Surrogate-model predictions

ML-HSE06 gives one Li atom in an interstitial position with substitutional Te on the O site as its nearest neighbour in α-quartz SiO2 a complex binding energy for total charge +2 of -0.69 eV.

ML-predicted HSE06 gives the Cu_i-N_i complex in θ-Al2O3 a fixed-charge binding energy for Cu_i(+1) + N_i(0) → Cu_i–N_i(+1) of 1.03 eV.

surrogate HSE06 predicts that the In vacancy in the first coordination shell of substitutional Sn on the Zn site in InGaZnO4 in P2/m (an ordered alloy) has an energy released by the reaction Sn_Zn(+2) + v_In(-3) → Sn_Zn–v_In(-1) of 2.01 eV.

estimated HSE06 gives the first-neighbour pair formed by a single La atom replacing Sn and a single F atom replacing O in rutile SnO2 in P42/mnm a binding energy associated with F_O(+1) + La_Sn(-1) → F_O–La_Sn(0) of 0.9 eV.

estimated HSE06 predicts that the C_Si-Cl_Si pair in 4H-SiC has a binding energy at E_F = the valence band's top of 0.45 eV.

ML-HSE06 predicts that the In-on-Zr substitution paired with the Ga-on-Zr substitution at nearest-neighbour distance in monoclinic ZrO2 has a binding energy in the neutral charge state of 1.36 eV.

ML-predicted HSE06 gives a hydrogen interstitial paired with interstitial potassium in diamond a binding energy of the pair in charge state +1 of 0.44 eV.

estimated HSE06 gives a nearest-neighbor pair of substitutional sulfur on the oxygen sublattice and a germanium atom occupying an yttrium site in bixbyite Y2O3 a binding energy (positive if they attract) (Ge_Y(-2) + S_O(0) → Ge_Y–S_O(-2)) of 1.2 eV.

surrogate HSE06 predicts that interstitial N next to interstitial N in monoclinic HfO2 has a binding energy associated with N_i(0) + N_i(0) → N_i–N_i(0) of 1.87 eV.

surrogate HSE06 gives Sn in place of one Ga atom next to a F interstitial in zinc-blende GaAs a binding energy of the pair in charge state 0 of 0.4 eV.

ML-estimated HSE06 predicts that Ge on Hf's site next to Na on Hf's site in HfZrO4 in Pc (an ordered alloy) has a binding energy of the -1 complex of 0.92 eV.

estimated HSE06 gives the Ag_Ga-P_N complex in wurtzite GaN a binding energy of the 0 complex of 1.04 eV.

estimated HSE06 gives Zn substituting for Al next to interstitial N in wurtzite AlN a E_B (neutral) of 2.41 eV.

ML-predicted HSE06 predicts that the nearest-neighbour configuration of P at a site normally held by Zn and the Co interstitial in wurtzite ZnO has a complex binding energy with E_F at the conduction band's bottom of -0.05 eV.

ML-HSE06 predicts that a nearest-neighbor pair of B substituting for Si and substitutional Ag on the Si sublattice in c-Si has an energy gain upon Ag_Si(+1) + B_Si(-1) → Ag_Si–B_Si(0) of 0.64 eV.

surrogate HSE06 gives Zr occupying one Ga site immediately neighbouring one Li atom in an interstitial position in β-Ga2O3 in C2/m a neutral-state association energy of -0.39 eV.

surrogate HSE06 gives the As_Ge-Zn_Ge complex in germanium a binding energy for all-neutral constituents of 1.62 eV.